Estimated by a model fitted to DFT

the Na(110)/Al(100) interface was studied in surrogate r²SCAN+rVV10, where its W_sep equals 1.07 J m-2. the PtSb(10-10)/ZrGeTe4(010) interface was studied in surrogate r²SCAN+rVV10 (remark: this method failed a lab check: work of separation), where its W_sep equals 0.51 J m-2. Within surrogate r²SCAN+rVV10, P213 RhSi(110) on R-3m CuRhO2(10-14) (remark: this method failed a lab check: work of separation) is found to have a W_sep of 2.63 J m-2. the Ti2InN(0001)/Al(110) interface was studied in surrogate r²SCAN+rVV10, where its W_sep equals 3.66 J m-2. the WO3(001)/MgGeN2(010) interface was studied in surrogate r²SCAN+rVV10, where its W_sep equals 0.94 J m-2. Rh(001) on MoC(10−11) (tungsten carbide structure) was studied in surrogate r²SCAN+rVV10 (remark: this method has passed no lab check, and failed one on pairs that react), where its W_sep equals 5.21 J m-2. Sb(0001) deposited on CrB-type NbB(010) was studied in surrogate r²SCAN+rVV10 (remark: this method has passed no lab check, and failed one on pairs that react), where its W_sep equals 2.14 J m-2. the TbZn(110)/TaN(11-20) [P-62m] interface was studied in surrogate r²SCAN+rVV10, where its W_sep equals 2.91 J m-2.